Neural-network predictions for real and hypothetical materials (not calculations).

According to ML-r2SCAN meta-GGA, V<sub>3</sub>SnBa<sub>4</sub>O<sub>12</sub> (space group Im-3m) has a spin polarization of the current of 100 %.
At the ML-r2SCAN meta-GGA level, Ir<sub>4</sub>Ru<sub>4</sub>Co (space group I4/mmm) shows a spin polarization of the current of -9 %.